Estimates for ideal, clean interfaces

According to ML-r²SCAN+rVV10, the cubic Pd3Sn(111)/trigonal GeO2(10-10) interface (remark: this method failed a lab check: work of separation) has a work of interfacial separation of 1.99 J/m2. According to ML-r²SCAN+rVV10, P3221 SiO2(10-11) on P212121 ZnO2H2(001) has a work of interfacial separation of 2.31 J/m2. At the ML-r²SCAN+rVV10 level, Imm2 Cu2SnTe3(010) on Cmcm HfGe2(021) shows a work of interfacial separation of 0.83 J/m2. At the ML-r²SCAN+rVV10 level, the cubic Li2O(111)/orthorhombic PdF4(100) interface shows a work of interfacial separation of 1.98 J/m2. According to ML-r²SCAN+rVV10, the cubic Pt(100)/cubic Ag(110) interface has a work of interfacial separation of 3.29 J/m2. At the ML-r²SCAN+rVV10 level, P4/mmm TaRu(101) on I4/mmm Pr2O2Te(101) (remark: this method failed a lab check: work of separation) shows a work of interfacial separation of 1.48 J/m2. According to ML-r²SCAN+rVV10, Ce(001)/Al-terminated Ti3AlC2(0001) (remark: this method has passed no lab check, and failed one on pairs that react) has a work of separation (WoS) of 2.56 J/m2. At the ML-r²SCAN+rVV10 level, Pm-3m Ni3Ge(100) on Fm-3m Rh(111) shows a work of interfacial separation of 5 J/m2. According to ML-r²SCAN+rVV10, the orthorhombic LaYO3(100)/cubic PtP2(100) interface has a work of interfacial separation of 1.53 J/m2. According to ML-r²SCAN+rVV10, P4/mmm K2PdCl4(100) on P4/nmm NdOCl(001) has a work of interfacial separation of 0.15 J/m2. At the ML-r²SCAN+rVV10 level, the hexagonal Os(0001)/orthorhombic Fe3Al2Si4(001) interface shows a work of interfacial separation of 4.37 J/m2. At the ML-r²SCAN+rVV10 level, the orthorhombic HfGe2(010)/tetragonal AuBr(001) interface (remark: this method failed a lab check: work of separation) shows a work of interfacial separation of 0.75 J/m2. According to ML-r²SCAN+rVV10, the rhombohedral Mo3Te4(10-11)/cubic LaPd3(111) interface has a work of interfacial separation of 1.5 J/m2. At the ML-r²SCAN+rVV10 level, Pt3Sn(111)/HfC(110) (remark: this method has passed no lab check, and failed one on pairs that react) shows a work of separation (WoS) of 4.09 J/m2. According to ML-r²SCAN+rVV10, the monoclinic TiO(001)/cubic Rh(111) interface has a work of interfacial separation of 3.79 J/m2. According to ML-r²SCAN+rVV10, the cubic LaS(100)/cubic BeS(100) interface (remark: this method failed a lab check: work of separation) has a work of interfacial separation of 1.29 J/m2. At the ML-r²SCAN+rVV10 level, the tetragonal ZrSiSe(001)/cubic Cs2ZrCl6(100) interface (remark: this method failed a lab check: work of separation) shows a work of interfacial separation of 0.17 J/m2. At the ML-r²SCAN+rVV10 level, the tetragonal NbRu(101)/monoclinic Pt6Si5(001) interface shows a work of interfacial separation of 4.16 J/m2. According to ML-r²SCAN+rVV10, Pm-3m LiTl(110) on Pbcn Mo2C(010) has a work of interfacial separation of 2.4 J/m2. According to ML-r²SCAN+rVV10, the cubic ZrN(100)/cubic Hg3S2Cl2(100) interface (remark: this method failed a lab check: work of separation) has a work of interfacial separation of 2.06 J/m2. At the ML-r²SCAN+rVV10 level, the cubic Ta(111)/tetragonal NbP(001) interface shows a work of interfacial separation of 4.72 J/m2. At the ML-r²SCAN+rVV10 level, P63/mmc La(0001) on P-6m2 MoC(11-20) shows a work of interfacial separation of 3.25 J/m2. According to ML-r²SCAN+rVV10, Ca(001)/Ta2Si(112) (remark: this method has passed no lab check, and failed one on pairs that react) has a work of separation (WoS) of 2.18 J/m2. At the ML-r²SCAN+rVV10 level, Fm-3m HfN(100) on I41/amd ZrSiO4(110) (remark: this method failed a lab check: work of separation) shows a work of interfacial separation of 1.35 J/m2. At the ML-r²SCAN+rVV10 level, the orthorhombic Pd2B(010)/orthorhombic Sb2S3(100) interface (remark: this method failed a lab check: work of separation) shows a work of interfacial separation of 0.98 J/m2. At the ML-r²SCAN+rVV10 level, the tetragonal Cr5B3(101)/monoclinic Pt3Si(10-1) interface shows a work of interfacial separation of 4.39 J/m2. According to ML-r²SCAN+rVV10, P4/nmm Ta2Se(001) on P63/mmc Zr(0001) has a work of interfacial separation of 1.95 J/m2. At the ML-r²SCAN+rVV10 level, I4/mmm MoSi2(110) on Fm-3m ZrC(100) shows a work of interfacial separation of 2.58 J/m2. According to ML-r²SCAN+rVV10, the tetragonal BaTiO3(100)/rhombohedral NaInSe2(10-14) interface has a work of interfacial separation of 1.11 J/m2. According to ML-r²SCAN+rVV10, the cubic RuAl(111)/trigonal HfS2(0001) interface (remark: this method failed a lab check: work of separation) has a work of interfacial separation of 1.82 J/m2. According to ML-r²SCAN+rVV10, the cubic FeCo(110)/orthorhombic YCuS2(101) interface (remark: this method failed a lab check: work of separation) has a work of interfacial separation of 1.85 J/m2. According to ML-r²SCAN+rVV10, P63/mcm Hf5Si3(0001) on Cmcm BaZnOS(011) (remark: this method failed a lab check: work of separation) has a work of interfacial separation of 1.99 J/m2.